Sr4Y2Fe15Ag2Ir3(11-20) surface (No. 160) | ML-DFT-r2SCAN | vacuum work function: 3.13 eV
Ce(111) on LaAlO3(11−20) (rhombohedral perovskite structure) | ML-r2SCAN+rVV10 (remark: this method failed a lab check) | ideal work of separation (W_sep): 1.74 J m⁻²
Ca5ZnRe4N10 (No. 2) | ML-DFT-r2SCAN | ε_elec from r2SCAN: 8.8
monolayer WSSe (Se side down) on Rh(111) | ML-r2SCAN+rVV10 with HSE06 band edges (remark: this method failed a lab check) | barrier height ΦBn: 1.14 eV
La0.5Y0.5LuO3–La0.5Bi0.5In0.5Lu0.5O3 heterointerface (substrate: LaSc0.25In0.75O3(001)) | an ML model of a dielectric-dependent hybrid + spin-orbit coupling (remark: this method failed a lab check) | conduction band offset of La0.5Bi0.5In0.5Lu0.5O3 with respect to La0.5Y0.5LuO3: -2.03 eV
Fm-3m Al(100) on P-31m Li2ZrF6(10-11) | ML-r2SCAN+rVV10 with HSE06 band edges (remark: this method failed a lab check) | barrier height ΦBn: 1.20 eV
Sr2CdUO6 (No. 14), at 300 K | ML-DFT-r2SCAN | lattice contribution to thermal conductivity in the isotopically pure limit: 2.58 W m-1 K-1
amorphous Hf0.58Si0.28Al0.14O1.93 | ML-r2SCAN with HSE06's shift (remark: a learned potential made the glass; this method failed a lab check) | predicted Tauc optical gap: 5.81 eV
SrBiNpO6 (No. 163) | ML-DFT-r2SCAN | hole eff. mass: 3.03 m_e
Sr2YMnO5(110) surface (No. 111), from the bulk band edges | ML-DFT-r2SCAN | ionization potential (IP): 3.55 eV
Cs2Sr3CaZr3Se2O15 (Pm) | ML-DFT-r2SCAN | hole eff. mass: 2.11 m_e
amorphous Si50Sn42Ge8 oxide | ML-r2SCAN+rVV10 (remark: a learned potential made the glass) | modulus of elasticity: 74 GPa
Pt7BiSb2(112) surface (No. 139) | ML-RPBE | Ead of Cl using RPBE: -0.45 eV
Zr3ClC(011) surface (No. 63) | ML-r2SCAN+rVV10 | vacuum work function: 3.43 eV
amorphous H10N38O35Si17 (ρ = 2.996 g/cm³) | ML-r2SCAN+rVV10 (remark: a learned potential made the glass) | modulus of elasticity: 278 GPa
PbZrO4 (No. 13) | ML-PBE0 (remark: without LO-TO splitting) | highest optical phonon frequency at Γ: 713 1/cm